Estimated by a model fitted to DFT

[surrogate r²SCAN+rVV10] tetragonal dinickel boride (110)/orthorhombic silver copper sulfide (100) interface (remark: this method failed a lab check: work of separation): work per unit area to separate the interface into two free surfaces = 2.53 J/m^2
[surrogate r²SCAN+rVV10] trigonal V6C5(0001)/cubic lithium(111) interface: work per unit area to separate the interface into two free surfaces = 2.88 J/m^2
[surrogate r²SCAN+rVV10] platinum(111) in contact with scheelite-structured lead tungstate (001) (remark: this method failed a lab check: a work of adhesion's change between two substrates): reversible work per unit area to separate the interface into two free surfaces = 0.77 J/m^2
[surrogate r²SCAN+rVV10] P-3m1 HfTe2(0001) on R3m MoS2(0001) (remark: this method failed a lab check: work of separation): work per unit area to separate the interface into two free surfaces = 0.3 J/m^2
[surrogate r²SCAN+rVV10] tetragonal CuBSe2(101)/rhombohedral BiAlO3(11-20) interface: work per unit area to separate the interface into two free surfaces = 1.1 J/m^2
[surrogate r²SCAN+rVV10] hexagonal Ti2AlC(0001)/hexagonal magnesium(10-10) interface: work per unit area to separate the interface into two free surfaces = 2.75 J/m^2
[surrogate r²SCAN+rVV10] Fd-3m LaRh2(100) on Pm-3n Nb3Sn(100): work per unit area to separate the interface into two free surfaces = 4.35 J/m^2
[surrogate r²SCAN+rVV10] tetragonal iridium oxide (100)/orthorhombic Ti3B4(001) interface: work per unit area to separate the interface into two free surfaces = 5.38 J/m^2